Formula  Space group  System  Functional  Remark  Result
monoclinic Mn2CoO5  Cc  (101) face, from the bulk band edges  ML-HSE06  -  ionization energy 7.1 eV
tetragonal ZrH2(101)/cubic ZrO2(111), fit 2  -  -  ML-r²SCAN+rVV10  this method failed a lab check  ideal work of separation 1.3 J/m^2
Ir(111) on Hf-ended SrHfO3(010) (orthorhombic perovskite structure)  -  -  ML-r²SCAN+rVV10  this method failed a lab check  ideal work of separation 1.6 J/m^2
monoclinic Hg2Cd2Sc2S7  C2/c  -  ML-r²SCAN+rVV10  without LO-TO splitting  highest Γ-point phonon frequency 370 cm^-1
Bi0.9B0.1O1.5 on a 4H-SiC substrate  -  -  ML-r²SCAN with hybrid band edges  a learned potential made the glass; this method failed a lab check  conduction band offset of Bi0.9B0.1O1.5 with respect to 4H-SiC -0.6 eV
amorphous hafnium boron zinc oxide (B/(Hf+B+Zn) = 0.34, Zn/(Hf+B+Zn) = 0.2)  -  -  ML-r²SCAN with HSE06's shift  a learned potential made the glass; this method failed a lab check  estimated E_Tauc 5.5 eV
monoclinic Ti3PbO7  C2/c  (24-1) face  ML-r²SCAN  -  ionization energy 6.4 eV
TaMo2Pt2  P4/mmm  -  ML-r²SCAN  -  K0 268 GPa
K2RuSO4  Ibam  -  ML-r²SCAN  -  estimated energy gap 1.5 eV
monoclinic Co2Ba9Rb6O15  Cm  -  ML-r²SCAN  -  enthalpy of formation -2.1 eV atom⁻¹
AlF3  Cmcm  interstitial Cu  ML-r²SCAN with HSE06 band edges  further charges may be stable  E(0/+) - E_VBM 7.2 eV
amorphous SiO2/HfO2 interface modified by an oxide layer of 75 at.% Ho and 25 at.% Te on a cation basis  -  -  ML-r²SCAN  a learned potential made the glass; this method failed a lab check; the HfO2 is largely crystalline  Vth shift -0.39 V
trigonal WInBiO6  P-31c  -  ML-r²SCAN  -  electron band mass 0.6 m₀
Pb5Hf4SiO15  Cm  Si vacancy, in the growth that favours it most  ML-r²SCAN with HSE06 band edges  further charges may be stable  defect formation energy with EF halfway between the VBM and CBM 1.1 eV
InxGa1−xAs (x = 0.5625)–HgxZn1−xSe (x = 0.375) heterointerface on InP(001)  -  -  ML-HSE06+SOC  this method failed a lab check  valence band offset of In0.5625Ga0.4375As with respect to Hg0.375Zn0.625Se 0.5 eV
bilayer GaPdTe  -  -  ML-r²SCAN+rVV10  this method failed a lab check  W_sep 0.41 J/m^2
rhombohedral BiSbS3  R3m  (11-20) face  ML-r²SCAN+rVV10  -  surface energy γ 0.5 J/m^2
triclinic NbS3  P-1  N substitutional on S  ML-HSE06  further charges may be stable  E(-/0) - E_VBM 0.9 eV
Cs2Cr5Bi5S16  C2/m  As on Cr's site  ML-r²SCAN+rVV10 with HSE06 band edges  further charges may be stable  E(-/0) - E_VBM 1.5 eV
cubic MgAg(110)/tetragonal Ga2AsP(100) [zincblende (110)]  -  -  ML-r²SCAN+rVV10  this method failed a lab check  ideal work of separation 1.4 J/m^2
a-SiAlTiON (26.1 at.% Si, 8.6 at.% Al, 2.6 at.% Ti, 47.7 at.% O and 15.1 at.% N)  -  -  ML-HSE06  a learned potential made the glass  estimated Eg (with band tails) 3.5 eV
rhombohedral BiKSe2  R-3  -  ML-r²SCAN+rVV10  -  electron band mass 0.3 m₀
rhombohedral Mg3LaP3  R-3  -  ML-r²SCAN+rVV10  -  K0 62 GPa
Sc(0001)/OsB2(110) (ruthenium diboride type) stack  -  -  ML-r²SCAN+rVV10  this method failed a lab check  ideal work of separation 4.7 J/m^2
monoclinic FeLu3O6  P2/c  -  ML-r²SCAN  without LO-TO splitting  highest Γ-point phonon frequency 664 cm^-1
Na2PdS2  Cmc21  (100) surface  an ML model of the study of adsorption in HSE06 (starting from r²SCAN's structures)  -  ΔE_ads(CO) at the HSE06 level -0.6 eV
Ni2ScNbO6  P4/nmm  (001) surface  ML-r²SCAN  -  ΔE_O* (r2SCAN) 2.7 eV
orthorhombic AlMg2CuS4  Pmn2_1  -  ML-HSEsol  -  total (electronic + ionic) dielectric constant 7
Zr3Nb12FeCu4Ge7  P4bm  -  ML-r²SCAN  -  K0 168 GPa
rhombohedral BiLi3Te3  R-3  -  ML-r²SCAN+rVV10  -  estimated energy gap 2.0 eV
tetragonal Fe3Te  P4/mmm  (100) face  ML-RPBE  -  E_ads(H) from RPBE -0.3 eV
P63/mmc InSe(0001) on Pnma ScAlO3(100)  -  -  ML-r²SCAN+rVV10 with HSE06 band edges  -  valence band offset of InSe with respect to ScAlO3 2.2 eV